Approximate values from a learned model for possibly hypothetical materials:

Task: estimate the ML-r2SCAN meta-GGA result for Cu3VTe2Se2 (space group Cmm2).
Answer: me* 1.91 mₑ

Task: estimate the ML-r2SCAN meta-GGA result for calcium orthotellurate (space group R-3, no. 148).
Answer: me* 0.57 mₑ

Task: estimate the ML-r2SCAN+rVV10 result for C4H8AsOPS2 (space group P-1, no. 2).
Answer: me* 2.17 mₑ

Task: estimate the ML-r2SCAN+rVV10 result for KAs4H2Ir2ClO10 (space group P-1, no. 2).
Answer: me* 1.96 mₑ